Neither calculated nor measured, every value below is a machine-learned model's estimate of what the named method would find. Some random noise has been added.

What does ML-predicted HSE06 give for the association energy (energy released on pairing, with all species neutral) of a complex of one Sc atom in place of a host Be atom and a vacant O site at nearest-neighbour separation in BeO? about -0.39 eV.
For CuAu(101) on SiC(11-20) (4H structure) with F at a dose of 1.4e15 cm^-2 trapped beneath the film (remark: not checked against measurements), ML-predicted r2SCAN gives the work of separation as 0.13 J/m2.
The ML-predicted HSE06 prediction for the neutral-pair binding energy (positive when the pair is more stable than its separate neutral parts) of the nearest-neighbour configuration of an interstitial Ti atom and one Ti atom in place of a host Al atom in zinc-blende AlAs is 0.9 eV.
The table lists the ML-predicted r2SCAN segregation energy per dopant atom for Fe at an interstitial site at the interface between ScB2 (relaxed from COD 1510831) and Si(001) (remark: an idealized interface) as -2.8 eV.
In the ML-predicted r2SCAN+rVV10 description of the Nb(110)/MoO2(010) (tugarinovite structure) junction incorporating Ti at 6.8 atoms per nm² (remark: this method has passed no lab check, and failed one on pairs that react), the relaxed adhesion energy (work per area to split the interface, minimized over which surface keeps the impurity) is 3.17 J/m2.
The entry for an interface holding 10.2 atoms/nm² of F between RuAl(110) and ζ-Fe2N-type Mo2C(111) (remark: this method has passed no lab check, and failed one on pairs that react) records the ML-predicted r2SCAN+rVV10 work of separation (relaxed separated slabs minus the joined interface, per unit area, with the impurity on its preferred side) as 1.51 J/m2.
What does ML-predicted HSE06 give for the interstitial binding energy (relative to the existing neutral cluster and a distant neutral interstitial, positive if bound) of the vacancy-centred N4V cluster in Si with interstitial Cu attached? 0.6 eV.
Our ML-predicted r2SCAN estimate of the interfacial dopant segregation energy for Hf5Ge3 on Si(110) with In occupying one Si site at the interface (remark: an idealized interface) is -1.3 eV.
The defect-pair binding energy (all species neutral, positive for attraction) for a pair of adjacent defects in rutile TiO2 comprising substitutional Ca on the Ti site and a single Mo interstitial, according to ML-predicted HSE06, is 4.5 eV.
In the ML-predicted r2SCAN description of the interface between Ru(0001) and baddeleyite-type HfO2(001) containing 10.1 atoms of S per square nanometre (remark: not checked against measurements), the relaxed work of separation (cost per unit area of detaching the film, with the impurity on the more favourable face) is 0.23 J/m2.
If you need the work of separation (relaxed, with the impurity staying on whichever surface gives the lower energy) for a film of Zn(0001) on rhombohedral trifluoride-type AlF3(11-20) with 0.29 ML of Cl at the interface (remark: this method failed a lab check: a work of adhesion's change between two substrates), ML-predicted r2SCAN+rVV10 gives 0.0 J/m2.
We consider the Al(111)/β-silicon nitride-type Si3N4(10-10) boundary decorated with 3/4 ML of O (remark: not checked against measurements), for which the ML-predicted r2SCAN work of adhesion (energy per area to part the interface into relaxed surfaces, leaving the impurity where the energy is lower) is 3.2 J/m².
Within ML-predicted r2SCAN, the separation energy per unit area (after relaxation, impurity kept on the side that minimizes the energy) for the Ru(0001)/V-ended VB2(0001) (aluminium diboride structure) interface with S at a coverage of 3/4 ML (remark: not checked against measurements) comes to 1.5 J/m².
As for YZn3 (relaxed from COD 2106397) on Si(110) with As at a site normally held by Si at the interface (remark: an idealized interface), the interfacial dopant segregation energy with ML-predicted r2SCAN comes out at about -1.01 eV.
As for the Co interstitial held at the vacancy-centred S3V cluster in Ge, the trap binding energy (last interstitial only, all species neutral, positive if trapped) with ML-predicted HSE06 comes out at 2.1 eV.
For one Mn atom in an interstitial position bound to a complex of one vacancy and three S on adjoining lattice sites in Si (Fd-3m), we find the ML-predicted HSE06 interstitial detachment energy (cost of moving the added interstitial far from the cluster, all species neutral) to be about 0.98 eV.
This section concerns the WN/Si(110) heterointerface hosting Sn on the Si sublattice (remark: an idealized interface), whose energy of segregation (dopant at the optimal interface site minus dopant in the semiconductor) in ML-predicted r2SCAN is -0.42 eV.
If you need the interface segregation energy (referenced to the dopant inside the semiconductor, negative if the best interface site attracts it) for the O interstitial at the Si(110) face beneath a layer of PdSi (remark: an idealized interface), ML-predicted r2SCAN gives -0.33 eV.
